Learned estimates of DFT results for known or invented materials (not first-principles results)

[ML-r2SCAN+rVV10 with HSE06 band edges] trigonal HfS2(0001)/rhombohedral Bi2GeTe4(0001) interface: valence band offset Ev(film) − Ev(substrate) = -1.5 eV